Machine-learning estimates, not calculations

{"formula": "monoclinic HfO2", "case": "defect pair of Be at an interstitial site and a Ti atom occupying a Hf lattice site", "xc": "estimated HSE06", "remark": "shallow levels aren't counted", "(-/2-) level's depth below the conduction band minimum [eV]": 0.34}